TiN(100) on BaBr2(001), lattice match 2 by ML-r2SCAN+rVV10 (remark: this method failed a lab check) => work of separation 0.43 J/m²
LaLuO3(100) on AlGaAs2(100) [zincblende (110)] by ML-r2SCAN+rVV10 (remark: this method failed a lab check) => work of separation 1.85 J/m²
I4/mmm Ba2ZrS4(110) on F-43m AlSb(111)B, fit 2 by ML-r2SCAN+rVV10 (remark: this method failed a lab check) => work of separation 0.81 J/m²
NbGa3(112) on trigonal Pr2O3(0001) by ML-r2SCAN+rVV10 (remark: this method failed a lab check) => work of separation 1.24 J/m²
P6422 TaSi2(10-10) on C2/m Ca3V2O8(201) by ML-r2SCAN+rVV10 (remark: this method failed a lab check) => work of separation 1.64 J/m²
AgIn5Se8(001) on KYS2(10-14) by ML-r2SCAN+rVV10 (remark: this method failed a lab check) => work of separation 0.49 J/m²
LaPt2(110) on hexagonal La(0001) by ML-r2SCAN+rVV10 (remark: this method failed a lab check) => work of separation 2.78 J/m²
CaO2(001) on hexagonal MoS2(0001) by ML-r2SCAN+rVV10 (remark: this method failed a lab check) => work of separation 0.36 J/m²
PtCoO2(11-20) on Bi2OS2(001) by ML-r2SCAN+rVV10 (remark: this method failed a lab check) => work of separation 1.34 J/m²
Al(111) on V3B2(201) by ML-r2SCAN+rVV10 (remark: this method failed a lab check) => work of separation 3.58 J/m²
MnAl(001) on LaScO3(001) by ML-r2SCAN+rVV10 (remark: this method failed a lab check) => work of separation 1.77 J/m²
hexagonal La(0001) on HfH2(101) by ML-r2SCAN+rVV10 (remark: this method failed a lab check) => work of separation 2.08 J/m²
VN(100) on AlN(11-20) by ML-r2SCAN+rVV10 (remark: this method failed a lab check) => work of separation 1.94 J/m²
YbHg(100) on cubic C(110) by ML-r2SCAN+rVV10 (remark: this method failed a lab check) => work of separation 3.46 J/m²
Li2Se(110) on rhombohedral Al2O3(11-23) by ML-r2SCAN+rVV10 (remark: this method failed a lab check) => work of separation 1.37 J/m²
P63/mmc PtSb(10-10) on Fd-3m Ge(100) by ML-r2SCAN+rVV10 (remark: this method failed a lab check) => work of separation 1.45 J/m²
ScS(100) on InP(110) by ML-r2SCAN+rVV10 (remark: this method failed a lab check) => work of separation 0.85 J/m²
P63mc InN(0001)A on R-3m MoB2(10-14) by ML-r2SCAN+rVV10 (remark: this method failed a lab check) => work of separation 3.12 J/m²
Sn(110) on Nb(100) by ML-r2SCAN+rVV10 (remark: this method failed a lab check) => work of separation 3.15 J/m²
AgAlTe2(101) on monoclinic Ga2O3(100) by ML-r2SCAN+rVV10 (remark: this method failed a lab check) => work of separation 0.46 J/m²
hexagonal BN(0001) on PtCoO2(0001) by ML-r2SCAN+rVV10 (remark: this method failed a lab check) => work of separation 1.46 J/m²
NaF(100) on BaO2(001) by ML-r2SCAN+rVV10 (remark: this method failed a lab check) => work of separation 0.36 J/m²
Si(111) on AlGa3N4(010) [wurtzite (11-20)] by ML-r2SCAN+rVV10 (remark: this method failed a lab check) => work of separation 2.48 J/m²
Pm-3m CsCl(110) on Pm-3m BaSnO3(100), fit 3 by ML-r2SCAN+rVV10 (remark: this method failed a lab check) => work of separation 0.66 J/m²